Estimates, from a fitted model

Columns: ML-estimated mean atomic volume [Å³]; ML-estimated Young's modulus [GPa]; ML-estimated formation enthalpy per atom [eV/atom]
CsNdMo2S8 = 27.1 28 -1.05
Na4Mo3Zr3Se4N3O10 = 17.79 61 -1.91
CaRhGe2 = 19.06 110 -0.71
EuCr4Al8 = 16.21 160 -0.24
Si3H6Nb2OF14 = 12.51 20 -2.28
Sb0.85P0.15 = 28.5 59 -0.01
HgLa2ZnS5 = 23.1 72 -1.64
Fe0.9In0.1Ga2O4 = 10.76 180 -2.06
CoMo0.04Re1.96O8 = 15.57 51 -1.60
C6H4Cl5OCrTe2 = 18.61 15 -0.31
EuIr2As2 = 19.32 110 -0.77
Zn2NF = 13.10 110 -1.15
KBa7Ta3Ni3O18 = 14.32 170 -2.86
GaPH6C2S2O2 = 13.14 21 -0.62
Li3V3Bi2O12 = 12.93 73 -2.16
Ge0.18Sn0.82O2 = 11.36 260 -1.96
GeBi2TeO4 [P2_1/c] = 17.36 80 -1.29
TlErP2Se6 = 26.3 32 -0.73
NaMo6Cl13 = 24.2 22 -1.17
BaGaFe2InS6 = 22.6 60 -1.09
C6Au4O2KSF3 = 17.38 21 -0.56
Ho2TeSe2S10 = 24.8 34 -0.74
NaP3Te2O12 = 13.46 67 -1.99
TiPH9C2Cl2O5 = 11.12 26 -1.11